# Learned estimates of DFT results

Sr2Ge2Si in R3m by ML-r2SCAN => compression modulus 48.1 GPa
amorphous Ge0.32As0.03Se0.46S0.19 by an ML model of a learned potential => density ρ 3.74 g/cm^3